Approximate values from a learned model:

With ML-r2SCAN+rVV10, we obtain for bilayer HfZrSe4 (remark: this method failed a lab check) a separation work of 0.285 J m-2.
With an ML model of a learned potential, we obtain for amorphous Ga21Se79 a density ρ of 4.36 g/cm³.
With ML-r²SCAN, we obtain for amorphous Si0.77La0.23OxNy (N/(N+O) = 0.06) (remark: a learned potential made the glass) a formation energy per atom (ΔEf) of -2.97 eV atom⁻¹.
With ML-r2SCAN+rVV10, we obtain for tetragonal PrOBr(001) grown on hexagonal Mg(10-11), fit 3 (remark: this method failed a lab check) an interface separation energy of 0.31 J m-2.